Values estimated by a neural network for real and hypothetical materials (not calculations).

* BaYAsO (P63mc): ML-r2SCAN meta-GGA (remark: without LO-TO splitting) ω_max(Γ) 456 cm-1
* amorphous Se52Sb32S16: ML-r2SCAN with HSE06's shift (remark: a learned potential made the glass; this method failed a lab check) predicted optical band gap (Tauc) 1.29 eV
* orthorhombic Ba7Cd6Mg4Ni2(011) surface (Immm): ML-r2SCAN meta-GGA WF 2.39 eV
* FeAs2 (101) [Pnnm] covered by Ti5Si4 (001) [P41212]: ML-r2SCAN+rVV10 with HSE06 band edges (remark: this method failed a lab check) electron barrier height 0.71 eV
* MgZn3S4 (I-42m), Al on Mg's site: ML-r2SCAN with HSE06 band edges (remark: further charges may be stable) E(+/0) - E_VBM 3.56 eV
* amorphous Te40Ge33Se27: an ML model of a learned potential ρ 4.83 g/cm^3
* hexagonal Hf7N8Rb(10-10) surface (P-6m2): ML-r2SCAN meta-GGA WF 2.59 eV
* cubic cobalt monophosphide (CoP) (F-43m), pair of Co_P and P_Co antisite defects, charge: 0: ML-r2SCAN meta-GGA close anti-site pair energy 3.96 eV
* cubic Ni6O8Pd (Fm-3m): ML-r2SCAN meta-GGA mean κ_lat at room temperature with no phonon–isotope scattering (r2SCAN phonon BTE) 17.0 W/(m K)
* Nd13Gd3O24 (C2): ML-r2SCAN meta-GGA B0 134 GPa
* MoSi2N4 monolayer/NiAl (110) interface: ML-r2SCAN+rVV10 unrelaxed work of adhesion 0.33 J m⁻²
* TiSnF6 (P2/c), Sn on Ti's site, in the growth that favours it most: ML-r2SCAN+rVV10 with HSE06 band edges (remark: further charges may be stable) defect formation energy at mid-gap 0.80 eV